Properties predicted by machine learning (not calculations)

According to ML-r²SCAN, the Ir–Ra exchange defect in RaIr2 in Fd-3m, cubic (charge: 0) has a formation energy of a pair of neighbouring anti-site defects of 4.18 eV.

At the ML-r²SCAN level, LaPt2In7 in I4/mmm, tetragonal shows a plasma frequency of 5.09 eV.

At the ML-r²SCAN+rVV10 level, non-crystalline BAlOx (B:Al = 83:17) (remark: a learned potential made the glass) shows an E of 39.2 GPa.

According to ML-r²SCAN, amorphous Zn58Hf42 oxide (remark: a learned potential made the glass) has a static dielectric constant ε0 of 16.5.

According to ML-r²SCAN+rVV10, an Al (111) coating on rock salt-type TaC (001) (remark: this method failed a lab check) has a work of interfacial separation per unit area of 1.77 J m-2.

According to ML-r²SCAN+rVV10 with HSE06 band edges, R-3m PtTe(0001) on P63/mmc Na3Sb(0001) (remark: this method failed a lab check) has a φBn of 0.69 eV.

At the ML-r²SCAN+rVV10 level, Ti3Te4 in Im-3m, cubic shows a bulk modulus B of 61 GPa.

At the ML-r²SCAN level, Zr2In(20-21) in P63/mmc, hexagonal shows a WF of 3.82 eV.

According to ML-GGA-PBEsol, ThCu2Ge2(116) in I4/mmm, tetragonal has a WF of 3.89 eV.

According to ML-HSE, Zr replacing Ti in Ca2TiSnSi2O10 in P-1, triclinic (remark: further charges may be stable) has a charge-state transition level (+1/0) referenced to the VBM of 0.90 eV.

According to ML-r²SCAN, Ca6FeCo8Ir2 in P21, monoclinic has a ΔHf of -0.03 eV/atom.

At the ML-HSE level, the (20-3) surface of CrN6H18I7 in C2/m (from the bulk band edges) shows an E_vac − E_VBM of 6.01 eV.

At the ML-r²SCAN+U level, Sr2NiIrO6 in P21/c shows a mh of 3.8 m_0.

At the ML-r²SCAN+rVV10 level, non-crystalline Ge0.65Si0.25Ta0.1Ox (remark: a learned potential made the glass) shows a gravimetric density of 3.69 g cm⁻³.

At the ML model of a dielectric-dependent hybrid + spin-orbit coupling level, Ba0.5Ca0.5HfO3/BaZrO3 on PrScO3(001) (remark: this method failed a lab check) shows a conduction band lineup (BaZrO3 measured from Ba0.5Ca0.5HfO3) of -0.74 eV.

According to ML-r²SCAN with HSE06 band edges, IrTe2 on an O-terminated diamond (111) substrate (remark: this method failed a lab check) has a φBn of 3.79 eV.

According to ML-r²SCAN+D3, non-crystalline Se0.43S0.29As0.21Ge0.07 (remark: a learned potential made the glass) has an estimated band gap excluding tail states of 1.90 eV.

At the ML-r²SCAN level, K3AgBi in Cmcm shows a clamped-ion permittivity ε∞ computed with the r2SCAN functional of 7.53.

At the ML-r²SCAN level, Ti3NbGa3As2 in P2/c, monoclinic shows an estimated Eg of 0.00 eV.

At the ML-r²SCAN+rVV10 with HSE06 band edges level, monolayer GeS on Zn(0001) (remark: this method failed a lab check) shows a φBn of 0.91 eV.

At the ML-r²SCAN+rVV10 level, K4CaCl6 in R-3c, rhombohedral shows an estimated Eg of 5.88 eV.

At the ML-r²SCAN+rVV10 level, amorphous C53Si29H18 at 1.963 g/cm³ (remark: a learned potential made the glass) shows an E of 125 GPa.

At the ML-r²SCAN level, the (001) surface of Cu3GaTe4 in I-42m shows a surface energy per unit area of 0.45 J m-2.

According to ML-r²SCAN, non-crystalline Si0.86Y0.14Ox (remark: a learned potential made the glass) has a ΔEf of -3.02 eV/atom.